Within ML-HSE06 + SOC, ZnSe/Hg0.0625Zn0.9375Se0.9375Te0.0625 on GaAs(001) (remark: this method failed a lab check) is found to have an E_c(Hg₀.₀₆₂₅Zn₀.₉₃₇₅Se₀.₉₃₇₅Te₀.₀₆₂₅) - E_c(ZnSe) of -0.2 eV. the AlₓGa₁₋ₓAs (x = 0.625)/GaAs heterojunction, pseudomorphic on AlAs(001) was studied in ML-HSE06 + SOC (remark: this method failed a lab check), where its E_c(GaAs) - E_c(Al₀.₆₂₅Ga₀.₃₇₅As) equals -0.3 eV. AlAs0.8125P0.1875/Al0.875Ga0.125As0.125P0.875 on GaAs(001) was studied in ML-HSE06 + SOC (remark: this method failed a lab check), where its E_c(Al₀.₈₇₅Ga₀.₁₂₅As₀.₁₂₅P₀.₈₇₅) - E_c(AlAs₀.₈₁₂₅P₀.₁₈₇₅) equals -0.3 eV. Within ML-HSE06 + SOC, the InₓAl₁₋ₓAs (x = 0.5625)/InP heterojunction, pseudomorphic on MgSe(110) (remark: this method failed a lab check) is found to have an E_c(InP) - E_c(In₀.₅₆₂₅Al₀.₄₃₇₅As) of -0.1 eV. the In₀.₅Al₀.₁₂₅Ga₀.₃₇₅As/InₓAl₁₋ₓAs (x = 0.0625) heterojunction, pseudomorphic on InP(001) was studied in ML-HSE06 + SOC (remark: this method failed a lab check), where its E_c(In₀.₀₆₂₅Al₀.₉₃₇₅As) - E_c(In₀.₅Al₀.₁₂₅Ga₀.₃₇₅As) equals 0.5 eV. Within ML-HSE06 + SOC, the In₀.₁₈₇₅Ga₀.₈₁₂₅As₀.₁₈₇₅P₀.₈₁₂₅/InₓGa₁₋ₓAs (x = 0.5) heterojunction, pseudomorphic on Al₀.₈₇₅Ga₀.₁₂₅As(001) (remark: this method failed a lab check) is found to have an E_c(In₀.₅Ga₀.₅As) - E_c(In₀.₁₈₇₅Ga₀.₈₁₂₅As₀.₁₈₇₅P₀.₈₁₂₅) of -0.6 eV. Within ML-HSE06 + SOC, the InₓAl₁₋ₓAs (x = 0.6875)/InₓGa₁₋ₓSb (x = 0.25) heterojunction, pseudomorphic on InP(001) (remark: this method failed a lab check) is found to have an E_c(In₀.₂₅Ga₀.₇₅Sb) - E_c(In₀.₆₈₇₅Al₀.₃₁₂₅As) of 0.5 eV. Within ML-HSE06 + SOC, the Cd₀.₂₅Mg₀.₇₅Se₀.₇₅Te₀.₂₅/HgₓMg₁₋ₓSe (x = 0.25) heterojunction, pseudomorphic on In₀.₁₈₇₅Al₀.₁₈₇₅Ga₀.₆₂₅As(110) (remark: this method failed a lab check) is found to have an E_c(Hg₀.₂₅Mg₀.₇₅Se) - E_c(Cd₀.₂₅Mg₀.₇₅Se₀.₇₅Te₀.₂₅) of -0.4 eV. In0.375Ga0.625N/GaN on GaN(0001) was studied in ML-HSE06 + SOC (remark: this method failed a lab check), where its E_c(GaN) - E_c(In₀.₃₇₅Ga₀.₆₂₅N) equals 1.0 eV. Within ML-HSE06 + SOC, the Hg₀.₂₅Mg₀.₇₅S₀.₆₈₇₅Te₀.₃₁₂₅/InAs heterojunction, pseudomorphic on InAs(110) (remark: this method failed a lab check) is found to have an E_c(InAs) - E_c(Hg₀.₂₅Mg₀.₇₅S₀.₆₈₇₅Te₀.₃₁₂₅) of -0.6 eV. the In₀.₆₈₇₅Ga₀.₃₁₂₅As₀.₅₆₂₅P₀.₄₃₇₅/In₀.₇₅Ga₀.₂₅As₀.₇₅Sb₀.₂₅ heterojunction, pseudomorphic on GaSb(001) was studied in ML-HSE06 + SOC (remark: this method failed a lab check), where its E_c(In₀.₇₅Ga₀.₂₅As₀.₇₅Sb₀.₂₅) - E_c(In₀.₆₈₇₅Ga₀.₃₁₂₅As₀.₅₆₂₅P₀.₄₃₇₅) equals -0.1 eV. MgS/Zn0.875Cd0.125Se on InP(001) was studied in ML-HSE06 + SOC (remark: this method failed a lab check), where its E_c(Zn₀.₈₇₅Cd₀.₁₂₅Se) - E_c(MgS) equals -0.8 eV. In0.6875Ga0.3125As/In0.75Al0.25As on InP(001) was studied in ML-HSE06 + SOC (remark: this method failed a lab check), where its E_c(In₀.₇₅Al₀.₂₅As) - E_c(In₀.₆₈₇₅Ga₀.₃₁₂₅As) equals 0.3 eV. the InₓGa₁₋ₓAs (x = 0.5)/AlₓGa₁₋ₓAs (x = 0.875) heterojunction, pseudomorphic on InP(001) was studied in ML-HSE06 + SOC (remark: this method failed a lab check), where its E_c(Al₀.₈₇₅Ga₀.₁₂₅As) - E_c(In₀.₅Ga₀.₅As) equals 0.6 eV. Within ML-HSE06 + SOC, the InₓGa₁₋ₓAs (x = 0.625)/InAs₁₋ₓPₓ (x = 0.375) heterojunction, pseudomorphic on GaAs(001) (remark: this method failed a lab check) is found to have an E_c(InAs₀.₆₂₅P₀.₃₇₅) - E_c(In₀.₆₂₅Ga₀.₃₇₅As) of 0.0 eV. the AlₓGa₁₋ₓAs (x = 0.0625)/Ge heterojunction, pseudomorphic on InP(001) was studied in ML-HSE06 + SOC (remark: this method failed a lab check), where its E_c(Ge) - E_c(Al₀.₀₆₂₅Ga₀.₉₃₇₅As) equals -0.1 eV.